Estimates for ideal, clean interfaces

When ScSi(111) on a CdF2(111) substrate is calculated with ML-predicted r²SCAN+rVV10 (remark: this method failed a lab check: work of separation), the separation work is 1.5 J m⁻².
When P63/mmc WB2(10-12) on P4/mmm BaNb4O6(001) is calculated with ML-predicted r²SCAN+rVV10, the separation work is 2.1 J m⁻².